These calculated values have been blurred a little, so none is exact.

The approximate r2SCAN prediction for the energy difference, interfacial interstitial minus principal interface site of Cl_i at the In0.25Ga0.75As/GaAs(001) heterointerface (2D concentration of 1.56×10¹⁴ atoms per cm²) is about -0.03 eV.
Density functional theory with approximate r2SCAN puts the upper bound on the migration barrier in the (0 1 0) plane for Na diffusing interstitially in ordered ferroelectric Hf0.5Zr0.5O2 (1+ charge state) at about 2.48 eV.
System: a film of rhombohedral Al2O3(0001) on trigonal Ge2As2Te5(0001); functional: approximate r2SCAN+rVV10 with HSE06 band edges; valence band offset ΔE_v (positive if lower in Ge2As2Te5): about -1.74 eV.
In the case of a LaB6 contact to InAlAs2(110) (remark: this method failed its lab check), the electron barrier height from approximate r2SCAN with HSE06 band edges is 0.60 eV.
Applied to a N substitutional on O complexed with a Ti substitutional on Hf in hafnium(IV) oxide (#29), approximate r2SCAN gives the metastable triple donor level (2+/3+) above E_v as about 0.85 eV.
Within approximate HSE06 + SOC, the valence band offset ΔE_v (positive if lower in GaSb) for the junction between GaAsSb (68.75% Sb) and GaSb, (001) orientation, at the in-plane lattice constant of GaP0.125Sb0.875 comes to 0.18 eV.
The change in the band discontinuities ΔE_v and ΔE_c (In0.25Ga0.75N minus GaN) that approximate HSE06 assigns to Sc substituting for Ga or In at the In0.25Ga0.75N/GaN(0001) interface (2D concentration of 2.85×10¹⁴ atoms per cm²) (remark: a nearly equal site gives another shift) is 0.1 eV.
With approximate r2SCAN, the upper limit of the migration energy for three-dimensional diffusion for diffusion of Ga-site Ge via Ga vacancies in wurtzite gallium mononitride (2- charge state) is 3.2 eV.
Within approximate dielectric-dependent hybrid + SOC, the conduction band offset ΔE_c (positive if lower in PbSnO3) for the junction between PbSnO3 and AgTaO3, (001) orientation, at the in-plane lattice constant of PrScO3 (remark: this method failed a lab check: barrier for electrons) comes to 0.27 eV.
Within approximate dielectric-dependent hybrid + SOC, the conduction band offset ΔE_c (positive if lower in β-Al1.5In0.5O3) for the junction between β-(Al0.75In0.25)2O3 and β-(Al0.375Ga0.625)2O3, (−201) orientation, at the in-plane lattice constant of β-Ga2O3 comes to about -0.42 eV.
Question: For diffusion of O-site F via O vacancies in hexagonal lanthanum sesquioxide (3+ charge state) (remark: The guest and the vacancy have formal charges of one sign, so they may repel, and be kept together only by the definition), what is the maximum saddle-point energy of jumps in which the solute moves in approximate HSE06? Answer: 0.38 eV.
The approximate r2SCAN (VASP, on a learned potential's structure, grain ang: 13, mesh ang: 42, relaxed ang: 8) number for the segregation energy per defect of a Σ3 twist (110) grain boundary in Cu, second form, with S in hole 3 and its tight atom taken out is -0.91 eV.
The triple donor level (2+/3+) above E_v for a N substitutional on O complexed with a Si substitutional on Hf in ordered Hf0.5Zr0.5O2 (#7, long-range-ordered alloy), according to approximate HSE06, is 1.85 eV.
Turning to the junction between SiGe (15.625% Ge) and SiGe (40.625% Ge), (001) orientation, at the in-plane lattice constant of Si, the approximate HSE06 + SOC conduction band offset ΔE_c (positive if lower in Si0.84375Ge0.15625) amounts to about -0.01 eV.
Next is a C substitutional on O complexed with a Mg substitutional on Hf in ferroelectric orthorhombic hafnium(IV) oxide, where approximate r2SCAN puts the transition level (2+/4+) above E_v at 1.60 eV.
